Predictions of a model fitted to DFT

ML-r²SCAN+rVV10 predicts that amorphous 62Al₂O₃·38B₂O₃ (remark: a learned potential made the glass) has a Young's modulus of 111 GPa.

ML-r²SCAN+rVV10 gives amorphous titanium-zirconium-arsenic alloy (80 at.% Ti, 12 at.% Zr and 8 at.% As) (remark: a learned potential made the glass) a Young's modulus of 96 GPa.

ML-r²SCAN+rVV10 predicts that amorphous Si60N34C6 at 2.488 g/cm³ (remark: a learned potential made the glass) has a Young's modulus of 165 GPa.

ML-r²SCAN+rVV10 predicts that a-Al₃₆.₈Zr₆.₅O₃₃.₄N₂₃.₂ (remark: a learned potential made the glass) has a Young's modulus of 179 GPa.

ML-r²SCAN+rVV10 gives amorphous Nb59Co29Ta12 oxide (remark: a learned potential made the glass) a Young's modulus of 76 GPa.

ML-r²SCAN+rVV10 gives amorphous germanium-arsenic-selenium (53 at.% Ge, 3 at.% As and 44 at.% Se) (remark: a learned potential made the glass) a Young's modulus of 35.2 GPa.

ML-r²SCAN+rVV10 predicts that amorphous aluminum-tellurium-sulfur (14 at.% Al, 75 at.% Te and 11 at.% S) (remark: a learned potential made the glass) has a Young's modulus of 21.1 GPa.

ML-r²SCAN+rVV10 gives a-Al₁₇.₃W₁₄.₂O₆₈.₅ (remark: a learned potential made the glass) a Young's modulus of 65 GPa.

ML-r²SCAN+rVV10 gives a-Si₁₇Y₁₁.₂Zn₁₀.₄O₆₁.₃ (remark: a learned potential made the glass) a Young's modulus of 88 GPa.

ML-r²SCAN+rVV10 predicts that amorphous In75Se13Ge12 oxide (remark: a learned potential made the glass) has a Young's modulus of 95 GPa.

ML-r²SCAN+rVV10 gives amorphous Ge54Sn23Se23 (remark: a learned potential made the glass) a Young's modulus of 52.1 GPa.

ML-r²SCAN+rVV10 gives a-Ti₁₂.₁Nb₉.₂Zr₉.₂Ge₁.₃O₆₈.₂ (remark: a learned potential made the glass) a Young's modulus of 108 GPa.

ML-r²SCAN+rVV10 predicts that amorphous In66Sn22Zr12 oxide (remark: a learned potential made the glass) has a Young's modulus of 114 GPa.

ML-r²SCAN+rVV10 gives a-Sn₁₇.₄Ga₁₃.₁Ti₂.₈Hf₂.₁O₆₄.₅ (remark: a learned potential made the glass) a Young's modulus of 131 GPa.

ML-r²SCAN+rVV10 gives amorphous Si79Al21 oxynitride with 40% N (remark: a learned potential made the glass) a Young's modulus of 151 GPa.

ML-r2SCAN predicts that amorphous cobalt-tungsten-boron alloy (72 at.% Co, 14 at.% W and 14 at.% B) (remark: a learned potential made the glass; the modulus is about 15% above a fully relaxed glass's) has a Young's modulus of 186 GPa.